Throughout this document, values are a machine-learned model's estimates of what the named functional would produce, not calculations or measurements. Some random noise has been added.

The pair binding energy for a defect pair in 1L MoTe2 with an added Na atom on top of the layer next to the B adatom (remark: all defects neutral), according to ML-predicted HSE06 hybrid DFT, is 1.4 eV.
For Sr on Si's site next to interstitial F in diamond cubic Si (Fd-3m), we find the ML-predicted HSE06 hybrid DFT pairing energy (neutral defects, > 0 is attractive) to be about 2.2 eV.
This section concerns the MgV complex in Si with interstitial Sc attached, whose attachment energy (one extra neutral interstitial joining a neutral cluster, positive if bound) in ML-predicted HSE06 hybrid DFT is 3.4 eV.
The segregation energy (minimum dopant energy over interface sites minus its energy within the semiconductor) for the F_i defect at the junction of a-Al0.5Ca0.5O0.91N0.23 and Si3Ge(001) (remark: an idealized interface; a learned potential made the glass), according to ML-predicted r2SCAN meta-GGA, is about -3.1 eV.
